- P63/m Ca5P3O12F(11-20) on P2/c LaTaO4(010): ML-r2SCAN+rVV10 with HSE06 band edges valence band offset of Ca<sub>5</sub>P<sub>3</sub>O<sub>12</sub>F with respect to LaTaO<sub>4</sub> -0.11 eV